Estimates from a network trained on simulations for materials that may not exist (not calculations).

1. triclinic AuZr$_7$O$_{16}$ [P1]: ML-r2SCAN meta-GGA effective hole mass 9.1 mₑ
2. orthorhombic LiGaF$_4$ [Pnma]: ML-r2SCAN meta-GGA effective hole mass 7.6 mₑ
3. tetragonal Al$_3$YPo$_6$ [P4/nnc]: ML-r²SCAN+rVV10 effective hole mass 0.46 mₑ
4. triclinic C$_6$H$_9$F$_6$NdS$_9$ [P$\bar{1}$]: ML-r²SCAN+rVV10 effective hole mass 7.6 mₑ
5. triclinic C$_8$H$_{14}$N$_4$Y [P$\bar{1}$]: ML-r²SCAN+rVV10 effective hole mass 5.7 mₑ
6. monoclinic CuB2Cl8 [P21/c]: ML-r²SCAN+rVV10 effective hole mass 11.7 mₑ
7. monoclinic Ba$_3$OTe$_2$ [C2/c]: ML-r²SCAN+rVV10 effective hole mass 1.28 mₑ
8. monoclinic ordered RbLiSnS$_3$ [C2/m]: ML-r²SCAN+rVV10 effective hole mass 1.77 mₑ
9. monoclinic KMnPO$_3$F$_3$ [P2$_1$/c]: ML-r²SCAN+U effective hole mass 6.4 mₑ
10. cubic Ca$_8$SrB$_6$N$_{12}$ [Pm$\bar{3}$m]: ML-r2SCAN meta-GGA effective hole mass 1.08 mₑ
11. tetragonal NbNi$_4$Au$_3$F$_{24}$ [P$\bar{4}$]: ML-r2SCAN meta-GGA effective hole mass 18.9 mₑ
12. monoclinic Sc$_2$PdAlO$_6$ [Cm]: ML-r²SCAN+U effective hole mass 6.4 mₑ